| Crystal | Symmetry | System | Functional | Energy to exchange two nearby atoms [eV] |
|---|---|---|---|---|
| Ta$_{3}$Nb$_{3}$S$_{8}$ (tantalum niobium sulfide) | P6$_{3}$/m | Ta and S on each other's sites, charge: 0 | ML-DFT (r2SCAN) | 7.2 |
| intermetallic LaAu$_{3}$In$_{3}$ | Pmmn | Au and In on each other's sites, charge: 0 | ML-DFT (r2SCAN) | 0.6 |
| ScPd8Ga2 | C2/m | Sc and Pd on each other's sites, charge: 0 | ML-DFT (r2SCAN) | 1.0 |
| Ti$_{7}$MoN$_{8}$ (titanium molybdenum nitride) | R$\bar{3}$m | Mo and Ti on each other's sites, charge: 0 | ML-DFT (r2SCAN) | -0.3 |
| Nb$_{3}$VSe$_{6}$ (niobium vanadium selenide) | P6$_{3}$22 | Nb and V on each other's sites, charge: 0 | ML-DFT (r2SCAN) | 1.5 |
| Pb3BiTe4 | P4/mmm | Pb and Bi on each other's sites, charge: 0 | ML-r2SCAN+rVV10 | -0.1 |
| CaZnP$_{14}$ (calcium zinc phosphide) | Pnma | Ca and Zn on each other's sites, charge: 0 | ML-r2SCAN+rVV10 | 1.8 |
| Sr$_{2}$FeAlO$_{5}$ (strontium iron aluminum oxide) | P$\bar{6}$ | Fe and Al on each other's sites, charge: 0 | ML-r2SCAN+U | 0.8 |
| La$_{2}$Cu(SeO$_{3}$)$_{4}$ | P2$_{1}$/c | Cu and La on each other's sites, charge: 0 | ML-DFT (r2SCAN) | 2.8 |
| WSe2 | R3m | Se and W on each other's sites, charge: 0 | ML-r2SCAN+rVV10 | 8.5 |
| GeSiSe | P4/nmm | Ge and Si on each other's sites, charge: 0 | ML-DFT (r2SCAN) | 0.3 |
| AgInSe$_{2}$ (silver indium selenide) | I$\bar{4}$2d | Ag and In on each other's sites, charge: 0 | ML-DFT (r2SCAN) | 1.0 |
| Ni$_{6}$InSi (nickel indium silicide) | R$\bar{3}$m | Si and Ni on each other's sites, charge: 0 | ML-DFT (r2SCAN) | 1.1 |
| orthorhombic FrAuO2 | Cmcm, No. 63 | paired Au-on-Fr and Fr-on-Au antisites, charge: 0 | ML-DFT (r2SCAN) | 3.9 |
| intermetallic Li$_{3}$Fe$_{5}$Au$_{2}$ | Pmn2$_{1}$ | Fe and Li on each other's sites, charge: 0 | ML-DFT (r2SCAN) | 0.5 |
| La2NiPtO6 | P21/c | Ni and Pt on each other's sites, charge: 0 | ML-r2SCAN+U | 0.9 |
| intermetallic Zn$_{2}$In$_{3}$ | P$\bar{3}$m1 | In and Zn on each other's sites, charge: 0 | ML-DFT (r2SCAN) | 0.3 |
| intermetallic NiIr | Cmcm | Ir and Ni on each other's sites, charge: 0 | ML-DFT (r2SCAN) | 0.3 |
| P$_{2}$S$_{3}$ | P$\bar{1}$ | P and S on each other's sites, charge: 0 | ML-r2SCAN+rVV10 | 2.5 |
| intermetallic Ta$_{2}$Ru$_{3}$Ga | P4/mmm | Ta and Ga on each other's sites, charge: 0 | ML-DFT (r2SCAN) | -0.1 |
| intermetallic Ni$_{5}$Ag$_{2}$ | C2/m | Ag and Ni on each other's sites, charge: 0 | ML-DFT (r2SCAN) | -0.1 |
| InB4Sb5 | Imm2 | B and In on each other's sites, charge: 0 | ML-r2SCAN+rVV10 | 1.4 |
| intermetallic Hf$_{4}$In$_{3}$ | P6/mmm | In and Hf on each other's sites, charge: 0 | ML-DFT (r2SCAN) | 2.2 |
| Ra$_{3}$SnO (radium tin oxide) | R$\bar{3}$ | Ra and Sn on each other's sites, charge: 0 | ML-r2SCAN+rVV10 | 4.7 |
| BaAlSi (barium aluminum silicide) | P$\bar{6}$m2 | Al and Si on each other's sites, charge: 0 | ML-DFT (r2SCAN) | 0.4 |
| IO$_{2}$ | P2$_{1}$/c | I and O on each other's sites, charge: 0 | ML-r2SCAN+rVV10 | 3.9 |
| YNi2In3 | Cmcm | Ni and In on each other's sites, charge: 0 | ML-DFT (r2SCAN) | 1.6 |
| CaTiO$_{3}$ (calcium titanium oxide) | Pm$\bar{3}$m | Ca and Ti on each other's sites, charge: 0 | ML-DFT (r2SCAN) | 4.3 |
| Pt$_{4}$GaAlGe$_{2}$ (platinum gallium aluminum germanide) | Pm | Ge and Pt on each other's sites, charge: 0 | ML-DFT (r2SCAN) | 1.8 |
| KLi$_{2}$MgTl$_{3}$SnSe$_{6}$ | P$\bar{1}$ | Li and Mg on each other's sites, charge: 0 | ML-r2SCAN+rVV10 | 0.2 |
| Na$_{4}$O$_{3}$ (sodium oxide) | Cmcm | Na and O on each other's sites, charge: 0 | ML-r2SCAN+rVV10 | 3.6 |
| LiMgAlP2 | P-4m2 | Al and Mg on each other's sites, charge: 0 | ML-r2SCAN+rVV10 | 0.3 |